Surrogate-model predictions

Calculations on Te on the Sb sublattice and Mg on the Ga sublattice on neighbouring sites in zinc-blende GaSb with ML-predicted HSE06 yield a binding energy (positive if they attract) (Mg_Ga(-1) + Te_Sb(+1) → Mg_Ga–Te_Sb(0)) of 0.53 eV.
Calculations on Hf on Si's site next to Zr on Si's site in β-Si3N4 with surrogate HSE06 yield a binding energy evaluated at the conduction band's bottom of -0.93 eV.
With estimated HSE06, we obtain for Zr migration by the interstitial mechanism in CdTe [F-43m] (zinc-blende, charge +2) a migration enthalpy of 1.21 eV.
With estimated HSE06, we obtain for interstitial N next to interstitial O in quartz (SiO2) [P3221] a binding energy (positive if they attract) (N_i(0) + O_i(0) → N_i–O_i(0)) of 2.68 eV.
With ML-predicted HSE06, we obtain for P at a Zr site next to a W_Si substitution in zircon, ZrSiO4 (remark: shallow levels aren't counted) a ε(+1/0) above the valence band maximum of 4.35 eV.
With ML-estimated HSE06, we obtain for O substituting for Ge and one O atom in place of a host Ge atom on neighbouring sites in α-Ge a binding energy evaluated at mid-gap of 2.57 eV.
With ML-HSE06, we obtain for a complex of copper substituting for carbon and a vacant carbon site in C [Fd-3m] (remark: shallow levels aren't counted) a distance of the -1/-2 level below the conduction band of 1.77 eV.
Calculations on a vacancy of Te next to interstitial F in cubic ZnTe with ML-predicted HSE06 (remark: shallow levels aren't counted) yield a depth of the +1/-1 level below the CBM of 0.86 eV.